formula; functional; remark; electron Schottky barrier [eV]
trigonal SrMg2Bi2(0001) contacted by cubic Laves phase PrPt2(100); ML-r²SCAN+rVV10 with HSE06 band edges; "this method failed a lab check; 4f levels left out"; 0.60
cubic NaCl(100) contacted by MAX-phase Ti2AlN(0001); ML-r²SCAN+rVV10 with HSE06 band edges; this method failed a lab check; 1.02
orthorhombic AlInN2(010) [wurtzite (10-10)] contacted by hexagonal CuS(0001); ML-r²SCAN+rVV10 with HSE06 band edges; this method failed a lab check; 0.74
TiO2(110) (P4_2/mnm) contacted by fcc Pd(100); ML-r²SCAN+rVV10 with HSE06 band edges; this method failed a lab check; 0.61
P63/mmc Cd(10-11) on P3121 GeO2(10-11); ML-r²SCAN+rVV10 with HSE06 band edges; this method failed a lab check; 1.32
hexagonal Mg3BN3(10-12) contacted by tetragonal CoPt(100); ML-r²SCAN+rVV10 with HSE06 band edges; this method failed a lab check; 0.96
cubic BAs(111)A contacted by fcc Th(100), lattice match 2; ML-r²SCAN+rVV10 with HSE06 band edges; this method failed a lab check; 1.05
Pnma PtSi(011) on Fm-3m CaS(100), fit 2; ML-r²SCAN+rVV10 with HSE06 band edges; this method failed a lab check; 1.10
P63/mmc Mo2GaC(0001) on Fddd SrN6(001); ML-r²SCAN+rVV10 with HSE06 band edges; this method failed a lab check; 1.94
rock-salt MgO(100) contacted by orthorhombic Co2Si(100), lattice match 2; ML-r²SCAN+rVV10 with HSE06 band edges; this method failed a lab check; 3.11
I4/mmm Gd2BiO2(001) on P42/mnm SnO2(110); ML-r²SCAN+rVV10 with HSE06 band edges; "this method failed a lab check; 4f levels left out"; -0.62
monoclinic ZrSe3(001) contacted by hexagonal NiSb(10-10); ML-r²SCAN+rVV10 with HSE06 band edges; this method failed a lab check; 0.29
P-3m1 PtSe2(0001) on P63/mmc InSe(0001); ML-r²SCAN+rVV10 with HSE06 band edges; this method failed a lab check; 0.28
cubic CsAu(110) contacted by tetragonal Ti3Ge(101); ML-r²SCAN+rVV10 with HSE06 band edges; this method failed a lab check; -0.05
rock-salt LiI(100) contacted by cubic HfN(100); ML-r²SCAN+rVV10 with HSE06 band edges; this method failed a lab check; 0.97
monoclinic ZrO2(110) contacted by α2-Ti3Al(10-10); ML-r²SCAN+rVV10 with HSE06 band edges; this method failed a lab check; 0.88
monoclinic La2Si2O7(001) contacted by rock-salt HoAs(100); ML-r²SCAN+rVV10 with HSE06 band edges; "this method failed a lab check; 4f levels left out"; 2.80
P63/mmc Ti(0001) on I222 Ag2BaSnSe4(001); ML-r²SCAN+rVV10 with HSE06 band edges; this method failed a lab check; 0.65
cubic Na2Se(111) contacted by cubic V3Ge(100); ML-r²SCAN+rVV10 with HSE06 band edges; this method failed a lab check; 0.24
orthorhombic AlInN2(110) [wurtzite (10-10)] contacted by cubic TiRu(100); ML-r²SCAN+rVV10 with HSE06 band edges; this method failed a lab check; 0.24
rock-salt NaI(100) contacted by hexagonal TaB2(10-11); ML-r²SCAN+rVV10 with HSE06 band edges; this method failed a lab check; 1.97
orthorhombic PbZrO3(001) contacted by delafossite PtCoO2(0001); ML-r²SCAN+rVV10 with HSE06 band edges; this method failed a lab check; 1.32
P63/mmc Mo2GaC(0001) on Pnma LaLuO3(100); ML-r²SCAN+rVV10 with HSE06 band edges; this method failed a lab check; 2.57
hexagonal AlN(10-10) contacted by hexagonal Co(10-11); ML-r²SCAN+rVV10 with HSE06 band edges; this method failed a lab check; 2.98